At the ML-r²SCAN+rVV10 level, melt-quenched amorphous Al34B40H26 (1.929 g/cm3) (remark: a learned potential made the glass) shows an E of 117 GPa.
At the ML-r²SCAN level, Hg in Au at 900 K shows a Gibbs free energy of grain boundary segregation of -0.25 eV.
According to ML-r²SCAN+rVV10 with HSE06 band edges, Fm-3m MgO(100) on P21/m PbTi3O7(001) has a band offset VBM(MgO) − VBM(PbTi3O7) of -0.58 eV.
At the ML-r²SCAN level, Rb2BeH4 (Pnma) shows an electronic part of the relative permittivity (εel) of 2.61.
According to ML-r²SCAN, Sn2ZnBa8 (C2/m, No. 12) has a G of 9.1 GPa.
At the ML-r²SCAN+rVV10 with HSE06 band edges level, Fd-3m ZnGa2O4(111) on I41/a CaMoO4(112) shows a band offset VBM(ZnGa2O4) − VBM(CaMoO4) of 1.69 eV.
At the ML-r²SCAN level, the (100) surface plane of Au2Fe5Mg5 (P4/mmm, No. 123) shows an E_vac − EF of 3.69 eV.
At the ML-r²SCAN level, melt-quenched amorphous AlSiBLaOxNy (Al:Si:B:La = 36:31:24:9, O:N = 56:44) (remark: a learned potential made the glass) shows a total dielectric constant (electronic + ionic) of 9.1.
At the ML-r²SCAN level, the (10-10) surface of CuPd3Zn2 (P6/mmm) shows a surface formation energy of 1.49 J/m^2.
According to ML-r²SCAN, RhZr2Hf (P42/n, No. 86) has a formation enthalpy of -0.42 eV/atom.
At the ML-r²SCAN level, Hf3Sn2AuAl3 (P-62m) shows a bare plasma frequency ωpl of 2.71 eV.
At the ML-r²SCAN+rVV10 with HSE06 band edges level, an orthorhombic LaYO3(100)/tetragonal AgAlSe2(101) heterostructure shows a band offset VBM(LaYO3) − VBM(AgAlSe2) of -1.78 eV.